Machine-learned estimates follow: all values approximate what the named method would give, and none is a calculation or measurement. Some random noise has been added.

In the ML-predicted r2SCAN description of substitutional As on the Si site located at the Si(001)/amorphous Ga2O3 boundary (remark: an idealized interface; a learned potential made the glass), the segregation energy per atom (most stable interface position minus a position inside the semiconductor) is about -0.65 eV.
We report the ML-predicted r2SCAN segregation energy (energy change on moving the dopant from inside the semiconductor to its most stable interface site) for an interstitial Cr atom at the interface that Si(001) forms with amorphous Sn0.6Zn0.4O1.6 (remark: an idealized interface; a learned potential made the glass) as -0.47 eV.
The segregation energy (energy change on moving the dopant from inside the semiconductor to its most stable interface site) for one Mo atom in an interstitial position at the plane of contact between HfGe2 (C49) and Si(110) (remark: an idealized interface), according to ML-predicted r2SCAN, is -1.7 eV.
For the segregation energy per dopant atom of N at a site normally held by Si at the interface of W (bcc) on SiGe(001) (remark: an idealized interface), ML-predicted r2SCAN yields -3.06 eV.
Here the segregation energy for the Fe_i defect at the plane of contact between CoSi and Si(110) (remark: an idealized interface) is given by ML-predicted r2SCAN as -2.6 eV.
